Output of a DFT surrogate for known or invented materials:

When Cu8ZnIn3 in R3m is calculated with ML-r2SCAN, the plasma frequency is 6.7 eV.
When Sr2Ir4In13 in Cmc21 is calculated with ML-r2SCAN, the plasma frequency is 2.7 eV.
When Ba3Mg4Zn2 in I4mm is calculated with ML-r2SCAN, the plasma frequency is 2.9 eV.
When Sr2CaTaNb2WN8 in P-1 is calculated with ML-r2SCAN, the plasma frequency is 2.6 eV.
We ran ML-r2SCAN on La5CoIn2 in Pbam and found that its plasma frequency is 2.0 eV.
We ran ML-r2SCAN on NiPtCuIn in F-43m and found that its plasma frequency is 6.5 eV.
We ran ML-r2SCAN on Ca2FeCoBi4P in P4/mmm and found that its plasma frequency is 3.6 eV.
We ran ML-r2SCAN on MgRhSn in Pnma and found that its plasma frequency is 4.5 eV.